Estimated by a model fitted to DFT

Formula, Theory, Remark, Result
Re(0001) on Mo-ended Mo3Si(001) (A15 structure), ML-r2SCAN+rVV10, "this method has passed no lab check, and failed one on pairs that react", interfacial cleavage energy 4.51 J/m²
cubic LaPt2(110)/rhombohedral PrAlO3(11-20) junction, ML-r2SCAN+rVV10, this method failed a lab check: work of separation, work of separation (WoS) 2.12 J/m²
Pm-3m ErMg(111) on Fm-3m Ag(111), ML-r2SCAN+rVV10, -, work of separation (WoS) 2.26 J/m²
monoclinic TaAs2(10-1)/tetragonal NbP(001) junction, ML-r2SCAN+rVV10, -, work of separation (WoS) 3.31 J/m²
Ca(001) deposited on Ca-terminated CaSnO3(010) (orthorhombic perovskite type), ML-r2SCAN+rVV10, this method failed a lab check: a work of adhesion's change between two substrates, interfacial cleavage energy 1.06 J/m²
orthorhombic Ag3Sn(100)/hexagonal CaIn2P2(0001) junction, ML-r2SCAN+rVV10, this method failed a lab check: work of separation, work of separation (WoS) 1.72 J/m²
P63/mmc Ti2InN(0001) on Fm-3m TaC(100), ML-r2SCAN+rVV10, -, work of separation (WoS) 3.94 J/m²
Fm-3m NbC(100) on Fd-3m LiGa(111), ML-r2SCAN+rVV10, -, work of separation (WoS) 1.25 J/m²
orthorhombic PdGe(011)/tetragonal Sr2Nb5O9(001) junction, ML-r2SCAN+rVV10, -, work of separation (WoS) 1.27 J/m²
tetragonal MoO2(100)/cubic TbHg(100) junction, ML-r2SCAN+rVV10, -, work of separation (WoS) 3.74 J/m²
cubic BaNbO3(110)/rhombohedral Mo3Te4(01-12) junction, ML-r2SCAN+rVV10, -, work of separation (WoS) 0.99 J/m²
hexagonal Ti2InN(0001)/cubic TbMg(100) junction, ML-r2SCAN+rVV10, -, work of separation (WoS) 3.2 J/m²
cubic LiZn(111)/hexagonal Hf3Al3C5(0001) junction, ML-r2SCAN+rVV10, -, work of separation (WoS) 1.83 J/m²
Pm-3m TlBr(110) on R-3m RbSmS2(0001), ML-r2SCAN+rVV10, -, work of separation (WoS) 0.31 J/m²
hexagonal NiAs(10-10)/orthorhombic Sc2Te3(001) junction, ML-r2SCAN+rVV10, this method failed a lab check: work of separation, work of separation (WoS) 0.52 J/m²
P4/mmm BaNb4O6(001) on R-3m RbTbS2(0001), ML-r2SCAN+rVV10, this method failed a lab check: work of separation, work of separation (WoS) 0.34 J/m²
Fm-3m KCl(100) on I4/mmm BaO2(001), ML-r2SCAN+rVV10, -, work of separation (WoS) 0.29 J/m²
orthorhombic PtSi(011)/rhombohedral CdCN2(01-12) junction, ML-r2SCAN+rVV10, this method failed a lab check: work of separation, work of separation (WoS) 1.11 J/m²
Pm-3m Ti3InN(100) on P42/mnm TiO2(100), ML-r2SCAN+rVV10, this method failed a lab check: work of separation, work of separation (WoS) 2.49 J/m²
cubic LaSe(100)/tetragonal SrTiN2(001) junction, ML-r2SCAN+rVV10, this method failed a lab check: work of separation, work of separation (WoS) 0.56 J/m²
trigonal Sm2O2Se(01-11)/hexagonal AlN(10-10) junction, ML-r2SCAN+rVV10, -, work of separation (WoS) 1.47 J/m²
tetragonal V3B2(110)/hexagonal Mg(10-10) junction, ML-r2SCAN+rVV10, -, work of separation (WoS) 2.97 J/m²
tetragonal BaHBr(001)/tetragonal MgSb2O6(001) junction, ML-r2SCAN+rVV10, -, work of separation (WoS) 0.76 J/m²
Zr(0001) deposited on CoSi(001) (FeSi type), ML-r2SCAN+rVV10, "this method has passed no lab check, and failed one on pairs that react", interfacial cleavage energy 4.27 J/m²
orthorhombic Cu2HgSiSe4(010)/cubic CaF2(111) junction, ML-r2SCAN+rVV10, -, work of separation (WoS) 0.28 J/m²
cubic CdS(100)/cubic CaSe(100) junction, ML-r2SCAN+rVV10, -, work of separation (WoS) 0.86 J/m²
hexagonal MgB2(10-11)/cubic TiRu(110) junction, ML-r2SCAN+rVV10, -, work of separation (WoS) 4.14 J/m²
Imm2 Cu2SnTe3(101) on Cmcm ZrGe2(010), ML-r2SCAN+rVV10, -, work of separation (WoS) 1.3 J/m²
monoclinic NbSe3(001)/cubic PdCu3(100) junction, ML-r2SCAN+rVV10, -, work of separation (WoS) 1.7 J/m²
cubic Fe3O4(100)/cubic HoRh(111) junction, ML-r2SCAN+rVV10, -, work of separation (WoS) 2.94 J/m²
trigonal PtTe2(0001)/cubic LaRh2(111) junction, ML-r2SCAN+rVV10, -, work of separation (WoS) 1.78 J/m²
trigonal TiSe2(0001)/rhombohedral Sb(0001) junction, ML-r2SCAN+rVV10, -, work of separation (WoS) 0.36 J/m²